interface between Ta<sub>2</sub>Ni and GaP (001) | ML-DFT-r2SCAN | interface energy 0.43 J/m²
interface between WC and Si (110) | ML-DFT-r2SCAN | interface energy 2.27 J/m²
interface between MoIr and Ga<sub>2</sub>AsP (110) | ML-DFT-r2SCAN | interface energy 1.11 J/m²
interface between ScSe and AlP (001) | ML-DFT-r2SCAN | interface energy 0.25 J/m²
Rh2Si on GaP(110) | ML-DFT-r2SCAN | interface energy 0.79 J/m²
NiP3 on CdSe(0001) | ML-DFT-r2SCAN | interface energy 0.88 J/m²
Zr3Ga2 on ZnO(0001) | ML-DFT-r2SCAN | interface energy -4.21 J/m²
interface between MgAu and ZnO (000-1) | ML-DFT-r2SCAN | interface energy -1.80 J/m²
Bi on AlN(10-10) | ML-DFT-r2SCAN | interface energy 2.16 J/m²
interface between GdSi and ZnS (001) | ML-DFT-r2SCAN | interface energy -1.07 J/m²
interface between TiRh<sub>3</sub> and c-BN (001) | ML-DFT-r2SCAN | interface energy 3.57 J/m²
interface between TiPt<sub>3</sub> and InP (110) | ML-DFT-r2SCAN | interface energy 0.68 J/m²
Pd2Ge on GaSb(110) | ML-DFT-r2SCAN | interface energy 0.51 J/m²
YAu on ZnO(000-1) | ML-DFT-r2SCAN | interface energy -4.16 J/m²
interface between HfAl<sub>3</sub> and AlN (0001) | ML-DFT-r2SCAN | interface energy 1.94 J/m²
interface between Ni<sub>2</sub>Ge and ZnTe (110) | ML-DFT-r2SCAN | interface energy 1.21 J/m²
interface between BaGe and Ge (001) | ML-DFT-r2SCAN | interface energy 0.30 J/m²
TiN on CdS(000-1) | ML-DFT-r2SCAN | interface energy 0.84 J/m²
Ta2Si on InAlAs2(001) | ML-DFT-r2SCAN | interface energy 1.25 J/m²
interface between Ho and AlSb (110) | ML-DFT-r2SCAN | interface energy -1.69 J/m²
interface between PtZn and Si (110), with Hf segregation | ML-DFT-r2SCAN | interface energy -0.03 J/m²
interface between Mg and β-Ga<sub>2</sub>O<sub>3</sub> (100) | ML-DFT-r2SCAN | interface energy -5.30 J/m²
interface between MoPt<sub>2</sub>Si<sub>3</sub> and Ge (110) | ML-DFT-r2SCAN | interface energy 0.72 J/m²
LaSi on InP(001) | ML-DFT-r2SCAN | interface energy -0.80 J/m²